These calculated values have been blurred a little, so none is exact

* beta-gallium sesquioxide (space group #12), N(O)–Al(Ga) complex: approximate HSE06 (remark: Al_Ga–N_O(+4) has rearranged away from the named sites; the host may rearrange around Al_Ga–N_O(+4)) pairing energy for (Al(Ga)-N(O))[4+] formed from Al(Ga)[0] + N(O)[4+] (positive = bound) -0.24 eV
* rhombohedral lanthanum aluminium oxide, H(i)–F(O) complex: approximate HSE06 pairing energy for E_F at the VBM (positive = bound) -0.05 eV
* monoclinic ZrO2 (space group P21/c), Ca on Zr's site next to Mg on Zr's site: approximate HSE06 (remark: the host may rearrange around Ca_Zr–Mg_Zr(0); the host may rearrange around Ca_Zr(0)) pairing energy for (Ca(Zr)-Mg(Zr))[0] formed from Ca(Zr)[0] + Mg(Zr)[0] (positive = bound) 1.21 eV
* diamond (carbon), Si(C)–N(C) complex: approximate HSE06 pairing energy for (N(C)-Si(C))[0] formed from N(C)[0] + Si(C)[0] (positive = bound) 1.06 eV
* hafnium(IV) oxide (space group #29), V(O)–F(O) complex: approximate HSE06 pairing energy for (F(O)-V(O))[0] formed from F(O)[1+] + V(O)[1-] (positive = bound) 0.09 eV
* zinc monoxide, H(i)–Ga(Zn) complex: approximate HSE06 pairing energy for neutral pair from neutral constituents (positive = bound) -0.5 eV
* 4H-carborundum, F(i)–B(Si) complex: approximate HSE06 (remark: B_Si–F_i can rearrange into a lower defect) pairing energy for (B(Si)-F(i))[2-] formed from B(Si)[1-] + F(i)[1-] (positive = bound) -0.81 eV
* tetragonal germanium(IV) oxide, V(Ge)–F(O) complex: approximate HSE06 (remark: the host may rearrange around F_O–v_Ge(0); F_O–v_Ge can rearrange into a lower defect; v_Ge(0) can rearrange into a lower defect; the host may rearrange around v_Ge(0); v_Ge can rearrange into a lower defect) pairing energy for neutral pair from neutral constituents (positive = bound) 3.75 eV
* indium gallium zinc oxide (space group #10), Mg(Zn)–F(O) complex, an ordered alloy: approximate HSE06 pairing energy for E_F at the CBM (positive = bound) -0.13 eV
* alpha-quartz silicon(IV) oxide (space group #154), Sn(Si)–Al(Si) complex: approximate HSE06 pairing energy for (Al(Si)-Sn(Si))[0] formed from Al(Si)[0] + Sn(Si)[0] (positive = bound) 0.22 eV
* zinc-blende GaAs (space group F-43m), Te on As's site next to Te on As's site: approximate HSE06 pairing energy for neutral pair from neutral constituents (positive = bound) -0.5 eV
* HfZrO4 (space group Pc), C on O's site next to La on Zr's site, an ordered alloy: approximate HSE06 pairing energy for (C(O)-La(Zr))[3-] formed from C(O)[2-] + La(Zr)[1-] (positive = bound) -0.93 eV
* diamond-cubic Ge (space group Fd-3m), Al on Ge's site next to Al on Ge's site: approximate HSE06 pairing energy for E_F at midgap (positive = bound) -0.45 eV
* wurtzite AlN (space group P63mc), Y on Al's site next to a vacancy of Al: approximate HSE06 (remark: Y_Al–v_Al can rearrange into a lower defect; v_Al can rearrange into a lower defect) pairing energy for (Y(Al)-V(Al))[3-] formed from Y(Al)[0] + V(Al)[3-] (positive = bound) 0.51 eV
* elemental silicon, Pt(Si)–In(Si) complex: approximate HSE06 pairing energy for (In(Si)-Pt(Si))[0] formed from In(Si)[1-] + Pt(Si)[1+] (positive = bound) 1.42 eV
* cubic yttrium sesquioxide, Si(Y)–Si(Y) complex: approximate HSE06 pairing energy for E_F at midgap (positive = bound) 0.47 eV